Formula & Method & Areal energy density of the interface [J m-2] \\
\hline
InGaAs$_{2}$(110)/Nb$_{5}$Te$_{4}$ interface & ML-r2SCAN & 0.51 \\
β-Ga$_{2}$O$_{3}$(010)/TaMoN interface & ML-r2SCAN & -0.66 \\
TiOs on O-terminated diamond(111) & ML-r2SCAN & -5.21 \\
GaAs(100)/CoGa interface & ML-r2SCAN & 0.97 \\
InAlAs$_{2}$(001)/Ir$_{2}$Si interface & ML-r2SCAN & 0.95 \\
Cd$_{2}$SeTe(001)/HfN interface & ML-r2SCAN & 0.67 \\
GaN(10$\bar{1}$0)/Ta$_{2}$Ni interface & ML-r2SCAN & 1.17 \\
6H-SiC(000$\bar{1}$)/Be interface & ML-r2SCAN & 2.06 \\
ZnO(0001)/YSe interface & ML-r2SCAN & -3.12 \\
Pd3B on diamond(111) & ML-r2SCAN & 3.74 \\
GdB6 on N-terminated diamond(111) & ML-r2SCAN & 4.21 \\
β-Ga$_{2}$O$_{3}$(010)/Ca$_{5}$Au$_{2}$ interface & ML-r2SCAN & -2.13 \\